Estimates for ideal, clean interfaces

[estimated r2SCAN+rVV10] Hf3Te2(001) on a Zn(10-10) substrate: W_sep = 0.5 J m-2
[estimated r2SCAN+rVV10] Pnma Sr2Sn(001) on F-43m InP(100): W_sep = 1.27 J m-2